{"formula": "NbRh on Cd2SeTe(001)", "xc": "ML-r2SCAN with HSE06 band edges", "remark": "this method failed a lab check", "electron injection barrier [eV]": 0.1}